Machine-learning estimates, not calculations

compound, space group, system, method, remark, result
silicon, -, nearest-neighbor pair of a Na_i interstitial and a vacant silicon site, ML-HSE06, shallow levels aren't counted, transition level for +1/0 relative to the VBM 0.23 eV
beta-Ga2O3, C2/m, nearest-neighbour configuration of C at an interstitial site and one In atom in place of a host Ga atom, ML-predicted HSE06, shallow levels aren't counted, +2/+1 ionization level above the VBM 2.34 eV
rhombohedral LaAlO3, R-3c, substitutional In on the La site paired with the Ga-on-La substitution at nearest-neighbour distance, estimated HSE06, -, binding energy (positive if they attract) (Ga_La(+1) + In_La(0) → Ga_La–In_La(+1)) 0.18 eV
orthorhombic Si2N2O, -, complex of the As_O substitutional defect and P occupying one Si site at nearest-neighbour separation, ML-estimated HSE06, -, binding energy (positive if they attract) (between neutral defects) 4.58 eV
GaP, F-43m, "migration of interstitial Pt, zinc-blende, charge +1", ML-r2SCAN, -, migration barrier 0.52 eV
hexagonal La2O3, P-3m1, single O interstitial directly beside an extra Fe atom between lattice sites, ML-HSE06, -, binding energy (positive if they attract) (Fermi level at the conduction band's bottom) 0.12 eV
alpha-Al2O3, R-3c, first-neighbour pair formed by Cu occupying one Al site and a single La atom replacing Al, estimated HSE06, -, binding energy of the complex formed via Cu_Al(+1) + La_Al(+1) → Cu_Al–La_Al(+2) 0.68 eV
cuprite Cu2O, -, "interstitial Na beside an extra, interstitial Cr atom", ML-HSE06, -, pair binding energy at total charge +2 -0.39 eV
molybdenite (MoS2), P63/mmc, interstitial Cu beside Be in place of one Mo atom, ML-HSE06, shallow levels aren't counted, ε(0/-1) − E_V 0.13 eV
wurtzite GaN, -, chlorine replacing a nitrogen atom next to zirconium on the gallium site, ML-estimated HSE06, shallow levels aren't counted, +3/+1 ionization level above the VBM 2.4 eV
CaF2, Fm-3m, "Se migration by the interstitial mechanism, fluorite-type, charge +2", ML-predicted r2SCAN, -, migration barrier 1.43 eV
B1 MgO, -, nearest-neighbor pair of a K_i interstitial and Al in place of one Mg atom, surrogate HSE06, shallow levels aren't counted, "+2/0 level, VBM-referenced 6.35 eV"